Machine-learning estimates, not calculations

We ran ML-r2SCAN+rVV10 on I41md TaAs(103) on P21/c BaO2H2(001) (remark: this method failed a lab check: work of separation) and found that its work of separation is 0.65 J/m².
When MAX-phase Zr2InN(0001)/tetragonal Nb5Ge3(101) is calculated with ML-r2SCAN+rVV10, the work of separation is 3.85 J/m².
When orthorhombic Mo2C(010)/chalcopyrite CuBS2(110) is calculated with ML-r2SCAN+rVV10 (remark: this method failed a lab check: work of separation), the work of separation is 2.39 J/m².
We ran ML-r2SCAN+rVV10 on Pm-3m ThRh3(111) on P-6m2 TaN(11-20) and found that its work of separation is 4.4 J/m².